Estimated by a model fitted to DFT

With ML-estimated r2SCAN+rVV10, we obtain for rhombohedral RbSmO2(10-14) grown on hexagonal Mg3BN3(10-10) a work of separation (WoS) of 1.07 J/m^2.